Surrogate-model predictions

We ran surrogate HSE06 on In on Ti's site next to a vacancy of Ti in anatase TiO2 (I41/amd) and found that its binding energy E_b for Fermi energy at mid-gap (positive = bound) is 0.27 eV.
When the complex formed by F on the O site and an interstitial Co atom (F_O–Co_i) in cubic In2O3 is calculated with surrogate HSE06, the binding energy E_b for (F_O-Co_i)^{+3} from F_O^{+1} + Co_i^{+2} (positive = bound) is -0.76 eV.
We ran ML-HSE06 on the complex formed by substitutional Cl and an interstitial Co atom (Cl_Si–Co_i) in c-Si (remark: shallow levels aren't counted) and found that its donor level (0/+1) above E_v is 0.73 eV.
We ran ML-HSE06 on the complex formed by Ag on the B site and C on the N site (AgB–CN) in h-BN (remark: shallow levels aren't counted) and found that its double acceptor level (-2/-1) above E_v is 3.72 eV.
We ran estimated HSE06 on the complex formed by As on the Sn site and F on the O site (AsSn–FO) in romarchite (SnO) and found that its binding energy E_b for neutral defects (positive = bound) is 0.67 eV.
We ran ML-estimated HSE06 on Li at the Ti position neighboring K at the Ti position in tetragonal O₃SrTi (I4/mcm, No. 140) (remark: shallow levels aren't counted) and found that its transition level (-2/0) below E_c is 2.41 eV.
When Fe migration by the interstitial mechanism in Al2O3 (R-3c) (corundum, charge +1) is calculated with estimated r²SCAN, the migration barrier is 2.7 eV.
When the complex formed by Ti on the La site and an interstitial Ni atom (Ti_La–Ni_i) in rhombohedral perovskite AlLaO3 is calculated with ML-estimated HSE06, the binding energy E_b for Fermi energy at the conduction band edge (positive = bound) is 1.12 eV.
When diffusion of the K_Ni-Vac_Ni complex in Ni (Fm-3m) (fcc) is calculated with surrogate r²SCAN, the migration barrier is 1.76 eV.
When Ge on Y's site next to interstitial Cu in cubic Y2O3 (Ia-3) is calculated with ML-estimated HSE06 (remark: shallow levels aren't counted), the acceptor level (-1/0) above E_v is 4.68 eV.
We ran estimated HSE06 on the complex formed by an interstitial C atom and an interstitial Ni atom (C_i–Ni_i) in diamond-cubic Ge and found that its binding energy E_b for (C_i-Ni_i)^{-1} from C_i^{-1} + Ni_i^{0} (positive = bound) is 0.77 eV.
When the complex formed by Al on the Si site and Ba on the Si site (AlSi–BaSi) in low quartz (SiO2) is calculated with ML-predicted HSE06 (remark: shallow levels aren't counted), the triple acceptor level (-3/-2) below E_c is 2.99 eV.
When B on Al's site next to interstitial Be in wurtzite AlN (P63mc) is calculated with estimated HSE06, the binding energy E_b for Fermi energy at the valence band edge (positive = bound) is 0.6 eV.
When the complex formed by Y on the Hf site and an O interstitial (Y_Hf–O_i) in ordered Hf0.5Zr0.5O2 (Pc) (an ordered alloy) is calculated with estimated HSE06, the binding energy E_b for Fermi energy at the conduction band edge (positive = bound) is 0.11 eV.
When the complex formed by Al on the Ga site and an interstitial N atom (Al_Ga–N_i) in β-Ga2O3 (C2/m) is calculated with surrogate HSE06 (remark: shallow levels aren't counted), the double donor level (+1/+2) above E_v is 1.37 eV.
We ran ML-predicted HSE06 on the complex formed by Y on the La site and an interstitial Li atom (Y_La–Li_i) in hexagonal La2O3 (P-3m1) (remark: shallow levels aren't counted) and found that its donor level (0/+1) above E_v is 5.04 eV.
When the complex formed by N on the P site and Te on the P site (NP–TeP) in cubic InP (F-43m) is calculated with ML-predicted HSE06, the binding energy E_b for (N_P-Te_P)^{+1} from N_P^{0} + Te_P^{+1} (positive = bound) is 0.11 eV.
We ran estimated HSE06 on the complex formed by Sr on the Zn site and Ta on the Zn site (SrZn–TaZn) in zinc-blende ZnS and found that its binding energy E_b for neutral defects (positive = bound) is 0.13 eV.
When Ba on Ga's site next to Si on Ga's site in InGaZnO4 (P2/m) (an ordered alloy) is calculated with ML-HSE06, the binding energy E_b for neutral defects (positive = bound) is 2.55 eV.
When the complex formed by substitutional Ga and an interstitial Co atom (Ga_C–Co_i) in C (Fd-3m) is calculated with estimated HSE06, the binding energy E_b for (Ga_C-Co_i)^{-1} from Ga_C^{-1} + Co_i^{0} (positive = bound) is 0.48 eV.
When the complex formed by an O interstitial and a Zn interstitial (O_i–Zn_i) in zincite (ZnO) is calculated with ML-HSE06, the binding energy E_b for neutral defects (positive = bound) is 0.38 eV.
We ran ML-HSE06 on the complex formed by Hf on the Ga site and an interstitial Mn atom (Hf_Ga–Mn_i) in zinc-blende GaAs (F-43m) (remark: shallow levels aren't counted) and found that its double donor level (+1/+2) above E_v is 0.57 eV.
We ran ML-estimated HSE06 on K on Si's site next to N on O's site in Si2N2O (Cmc21) (remark: shallow levels aren't counted) and found that its double donor level (+1/+2) above E_v is 0.78 eV.
When Ge on Mg's site next to N on O's site in MgO (Fm-3m) is calculated with ML-predicted HSE06 (remark: shallow levels aren't counted), the transition level (-1/+1) below E_c is 1.51 eV.